## Be₃Nb₁₀Ni₃Ge₁₀ in I4/mmm, No. 139
ML-DFT-r2SCAN results
ΔEf: -0.5 eV/atom

## In0.0625Al0.75Ga0.1875N/In0.125Al0.875N on AlN(0001)
ML-HSE06 + SOC results
remark: this method failed a lab check
CBO (In₀.₁₂₅Al₀.₈₇₅N relative to In₀.₀₆₂₅Al₀.₇₅Ga₀.₁₈₇₅N): -0.1 eV